Machine-learning estimates, not calculations

Q: What does surrogate HSE06 give for a hydrogen–phosphorus defect pair (Hᵢ–P_W) in tungstenite (WS₂) (P6₃/mmc, hexagonal)?
A: The binding energy (positive if they attract) (P_W(-1) + H_i(+1) → P_W–H_i(0)) is 1.52 eV.

Task: estimate the ML-HSE06 result for a tantalum–aluminum defect pair (Ta_La–Al_La) in hexagonal La₂O₃ (P3̄m1, trigonal).
Answer: binding energy (positive if they attract) (between neutral defects) 0.33 eV

Q: What does ML-HSE06 give for a carbon–lanthanum defect pair (Cᵢ–La_Ti) in rutile TiO₂?
A: The binding energy (positive if they attract) (between neutral defects) is 2.51 eV.

Task: estimate the surrogate HSE06 result for Mg on Al's site next to Te on O's site in alpha-Al2O3 (R-3c) (remark: shallow levels aren't counted).
Answer: transition level above valence band (+2/+1) 1.29 eV

Q: What does ML-predicted HSE06 give for a lithium–aluminum defect pair (Li_Ge–Al_Ge) in Ge (remark: shallow levels aren't counted)?
A: The transition level above valence band (0/-1) is 0.05 eV.

Task: estimate the ML-HSE06 result for Ni migration by the vacancy mechanism in SiC (P63mc) (4H, on Si's site, paired with a vacancy of Si, charge 0).
Answer: migration barrier 4.34 eV

Q: What does estimated r2SCAN give for diffusion of the Sr_Co-V_Co complex in hcp Co?
A: The migration barrier is 1.45 eV.

Task: estimate the ML-predicted HSE06 result for Li on Ga's site next to interstitial H in zinc-blende GaAs (F-43m).
Answer: binding energy (positive if they attract) (Li_Ga(-2) + H_i(+1) → Li_Ga–H_i(-1)) 1.35 eV

Q: What does surrogate HSE06 give for a sodium–gallium defect pair (Na_Zr–Ga_O) in ordered Hf₀.₅Zr₀.₅O₂ (Pc, monoclinic) (modeled as an ordered alloy) (remark: shallow levels aren't counted)?
A: The transition level above valence band (-2/-3) is 3.74 eV.

Task: estimate the ML-estimated HSE06 result for Cl on O's site next to interstitial C in monoclinic ZrO2 (P21/c) (remark: shallow levels aren't counted).
Answer: transition level above valence band (+1/-1) 3.34 eV

Q: What does ML-predicted HSE06 give for a fluorine–carbon defect pair (Fᵢ–C_Ga) in GaN?
A: The binding energy (positive if they attract) (Fermi level at mid-gap) is 1.48 eV.

Q: What does ML-predicted HSE06 give for a vacancy–lanthanum defect pair (V_Hf–La_Hf) in monoclinic HfO₂ (remark: shallow levels aren't counted)?
A: The transition level above valence band (-1/-3) is 2.14 eV.